# Neural-network predictions for possibly hypothetical materials (not calculations)

MgSc9Cu3Ge3S22 [Pc], Zr incorporated on the Sc sublattice / ML-DD-RSH-CAM (remark: further charges may be stable) / E_c − ε(+1/0): 0.6 eV
Mg2ICl3 [R-3m], O on Cl's site / ML-HSE06 (remark: further charges may be stable) / E_c − ε(+1/0): 4.6 eV
chalcopyrite Ga2SbAs, Sb-on-Ga antisite / ML-HSE06 (remark: further charges may be stable) / E_c − ε(+1/0): 0.3 eV
BaCu2O2 [I4_1/amd], Mg incorporated on the Cu sublattice / ML-HSE06 (remark: further charges may be stable) / E_c − ε(+1/0): 0.2 eV
LaMg2NbN4 [Pmn2_1], vanadium incorporated on the Mg sublattice / ML-HSE06 (remark: further charges may be stable) / E_c − ε(+1/0): 0.8 eV
CrSi2 [P6_222], Sb incorporated on the Si sublattice / ML-HSE06 (remark: further charges may be stable) / E_c − ε(+1/0): 0.3 eV
BaSi2 [P2_1/m], Pr incorporated on the Ba sublattice / ML-r²SCAN with HSE06 band edges (remark: further charges may be stable; 4f levels left out) / E_c − ε(+1/0): 0.0 eV
SnTe [Pnma], F incorporated on the Te sublattice / ML-DD-RSH-CAM (remark: further charges may be stable) / E_c − ε(+1/0): 0.0 eV
YSeI [P2_1/m], I vacancy / ML-r²SCAN with HSE06 band edges (remark: further charges may be stable) / E_c − ε(+1/0): 0.4 eV
YSc3Se6 [P21/m], I on Se's site / ML-r²SCAN with HSE06 band edges (remark: further charges may be stable) / E_c − ε(+1/0): 0.0 eV
Zn2GeZrAs4 [I-4], Zr vacancy / ML-r²SCAN with HSE06 band edges (remark: further charges may be stable) / E_c − ε(+1/0): 0.9 eV
Cd2TeSe [P-4m2], F incorporated on the Te sublattice / ML-HSE06 (remark: further charges may be stable) / E_c − ε(+1/0): 0.0 eV
Cd4SeS3 [R3m], H in an interstitial position / ML-DD-RSH-CAM (remark: further charges may be stable) / E_c − ε(+1/0): 0.1 eV
InScN2 [I-42d], O incorporated on the N sublattice / ML-r²SCAN with HSE06 band edges (remark: further charges may be stable) / E_c − ε(+1/0): 0.0 eV
MgInAsSe [R3m], Ga incorporated on the Mg sublattice / ML-r²SCAN+rVV10 with HSE06 band edges (remark: further charges may be stable) / E_c − ε(+1/0): 0.0 eV
KBaYSi2O7 [P2_1/c], Zr incorporated on the Y sublattice / ML-HSE06 (remark: further charges may be stable) / E_c − ε(+1/0): 0.9 eV
Mn2ZrTiO6 [R3m], Zr-on-Ti antisite / ML-r²SCAN with HSE06 band edges (remark: further charges may be stable) / E_c − ε(+1/0): 3.3 eV
Ba2TiS4 [P2_1/m], Si incorporated on the Ti sublattice / ML-DD-RSH-CAM (remark: further charges may be stable) / E_c − ε(+1/0): 3.2 eV
MgSc2Se4 [I-42d], Mg vacancy / ML-r²SCAN+rVV10 with HSE06 band edges (remark: further charges may be stable) / E_c − ε(+1/0): 1.8 eV
C7H14P2O4 [P-1], H vacancy / ML-HSE06 (remark: further charges may be stable) / E_c − ε(+1/0): 5.4 eV
CuMoO2 [P63/mmc], F on O's site / ML-r²SCAN with HSE06 band edges (remark: further charges may be stable) / E_c − ε(+1/0): 0.9 eV
Ca3In2N4 [C2/c], O incorporated on the N sublattice / ML-r²SCAN with HSE06 band edges (remark: further charges may be stable) / E_c − ε(+1/0): 0.0 eV
GaAl7N8 [Cm], Ir on Ga's site / ML-r²SCAN with HSE06 band edges (remark: further charges may be stable) / E_c − ε(+1/0): 2.9 eV
HfS2 [P-3m1], Cl incorporated on the S sublattice / ML-HSE06 (remark: further charges may be stable) / E_c − ε(+1/0): 0.0 eV
B4C [R-3m], P on C's site / ML-HSE06 (remark: further charges may be stable) / E_c − ε(+1/0): 0.9 eV
Bi2O3 [Cmcm], Fe incorporated on the Bi sublattice / ML-r²SCAN with HSE06 band edges (remark: further charges may be stable) / E_c − ε(+1/0): 2.1 eV
Mg2P2Se6 [R-3], Se self-interstitial / ML-r²SCAN+rVV10 with HSE06 band edges (remark: further charges may be stable) / E_c − ε(+1/0): 2.4 eV
CaCd2O3 [Cmcm], O vacancy / ML-DD-RSH-CAM (remark: further charges may be stable) / E_c − ε(+1/0): 0.5 eV
Mg2C [Fm-3m], Eu on Mg's site / ML-r²SCAN with HSE06 band edges (remark: further charges may be stable) / E_c − ε(+1/0): 0.6 eV
BiCuS2 [Pnma], Pt incorporated on the Cu sublattice / ML-HSE06 (remark: further charges may be stable) / E_c − ε(+1/0): 0.6 eV
wurtz-stannite Ag2CdGeS4, Tm incorporated on the Cd sublattice / ML-HSE06 (remark: further charges may be stable; 4f levels left out) / E_c − ε(+1/0): 0.0 eV
MgZrO3 [C2/c], O self-interstitial / ML-HSE06 (remark: further charges may be stable) / E_c − ε(+1/0): 4.8 eV